Surrogate-model predictions

Formula, Case, Method, Stabilization energy of the pair in Ti_Hf(0) + W_Hf(+1) → Ti_Hf–W_Hf(+1) [eV]
monoclinic HfO2, first-neighbour pair formed by substitutional Ti on the Hf site and one W atom in place of a host Hf atom, ML-predicted HSE06, 0.1